formula	space group	system	theory	remark	ΔE_f(q = 0) with the Fermi energy at the VBM [eV]
rhombohedral CuO2Y	R-3m	vanadium substituting for copper, in the growth that favours it most	ML-r2SCAN with HSE06 band edges	further charges may be stable	4.48
K5Y2Si4O13F	P21/m	interstitial H, in the growth that favours it most	ML-r2SCAN with HSE06 band edges	further charges may be stable	2.98
monoclinic CdCu2GeS2Te2	C2	magnesium substituting for copper, in the growth that favours it most	ML-r2SCAN with HSE06 band edges	further charges may be stable	1.36
monoclinic O6SrY2Zr	C2/c	zirconium monovacancy, in the growth that favours it most	ML-r2SCAN with HSE06 band edges	further charges may be stable	6.23
hexagonal zinc telluride	P63mc	fluorine substituting for tellurium, in the growth that favours it most	ML-r2SCAN+rVV10 with HSE06 band edges	further charges may be stable	2.63
cubic ordered CaS0.25Se0.75	P-43m	selenium antisite on the sulfur site, in the growth that favours it most	ML-r2SCAN+rVV10 with HSE06 band edges	further charges may be stable	-0.09
Au3SnP7	P21/m	S on P's site, in the growth that favours it most	ML-r2SCAN with HSE06 band edges	further charges may be stable	1.72
rhombohedral CaN2Th	R-3m	phosphorus substituting for nitrogen, in the growth that favours it most	ML-r2SCAN with HSE06 band edges	further charges may be stable	2.11